Q: What does ML-r2SCAN meta-GGA give for amorphous N71Ga29 oxide (remark: a learned potential made the glass)?
A: The static dielectric constant ε0 is 7.08.

Task: estimate the ML-r2SCAN meta-GGA result for GdIrO₆SbTl₃ in P1̄ (at T = 300 K).
Answer: κL (isotopically pure) 1.18 W m-1 K-1

Task: estimate the ML-r2SCAN meta-GGA result for CsLiSe₂Zn in I4̄m2.
Answer: estimated energy band gap 2.52 eV

Q: What does ML-r2SCAN+rVV10 give for Au₃PS₄ in P4̄3m?
A: The estimated energy band gap is 0.00 eV.

Q: What does ML-r2SCAN with HSE06 band edges give for La on Ba's site in Ba4LaO(AlO3)3 in Cm (in the growth that favours it most) (remark: further charges may be stable)?
A: The formation energy (EF = Eg/2) is -1.25 eV.

Q: What does ML-r2SCAN+rVV10 with HSE06 band edges give for Fm-3m CaS(100) on I-4 Cu2ZnSnSe4(100)?
A: The band offset VBM(CaS) − VBM(Cu₂ZnSnSe₄) is -0.16 eV.

Task: estimate the ML-r2SCAN with HSE06 band edges result for Hf₅Ge₃ on a diamond(100) substrate (remark: this method failed a lab check).
Answer: ΦBn 3.96 eV

Task: estimate the ML-r2SCAN meta-GGA result for Ag on an AlSb(001) substrate.
Answer: interface energy per unit area 0.67 J/m²

Task: estimate the ML-HSE06 + spin-orbit coupling result for the interface of In₀.₈₁₂₅Al₀.₁₈₇₅As₀.₁₈₇₅Sb₀.₈₁₂₅ with In₀.₃₁₂₅Ga₀.₆₈₇₅P₀.₁₂₅Sb₀.₈₇₅ grown on In₀.₈₁₂₅Ga₀.₁₈₇₅As(110) (remark: this method failed a lab check).
Answer: band offset CBM(In₀.₃₁₂₅Ga₀.₆₈₇₅P₀.₁₂₅Sb₀.₈₇₅) − CBM(In₀.₈₁₂₅Al₀.₁₈₇₅As₀.₁₈₇₅Sb₀.₈₁₂₅) 0.11 eV

Task: estimate the ML-r2SCAN with hybrid band edges result for the GaN–Be₀.₈Ge₀.₂O₁.₂ interface (remark: a learned potential made the glass; this method failed a lab check).
Answer: conduction band offset (CBO, Be₀.₈Ge₀.₂O₁.₂ minus GaN) 2.24 eV

Task: estimate the ML-r2SCAN+rVV10 result for a CuAlSe₂(110) (I4̄2d)/InP(110) (F4̄3m) stack (remark: this method failed a lab check).
Answer: work of separation (WoS) 1.11 J/m²

Task: estimate the ML-HSE06 hybrid DFT result for AmCs₄O₅ in I4.
Answer: estimated energy band gap 2.41 eV

Task: estimate the ML-r2SCAN meta-GGA result for Np and Pu on each other's sites in NpPuB4 in P6/mmm (charge: 0).
Answer: defect formation energy E_form of a closely spaced antisite pair 0.25 eV

Q: What does ML-HSE06 + spin-orbit coupling give for the interface of Al₀.₆₂₅In₀.₃₇₅P with Ge grown on Si₀.₀₉₃₇₅Ge₀.₉₀₆₂₅(110) (remark: this method failed a lab check)?
A: The band offset VBM(In₀.₃₇₅Al₀.₆₂₅P) − VBM(Ge) is -1.43 eV.

Task: estimate the ML-r2SCAN+rVV10 result for C₁₂H₁₃ClO₄ in P1̄.
Answer: effective mass of holes 9.0 m_0

Task: estimate the ML-r2SCAN+rVV10 result for amorphous Cu88Zr12 oxide (remark: a learned potential made the glass).
Answer: formation energy E_f -1.51 eV atom⁻¹